Surrogate-model predictions

Compound	System	Method	Binding energy (attraction positive) for P_Hf(+1) + O_i(-2) → P_Hf–O_i(-1) [eV]
ferroelectric orthorhombic HfO2	extra, interstitial O atom beside P substituting for Hf	estimated HSE06	1.28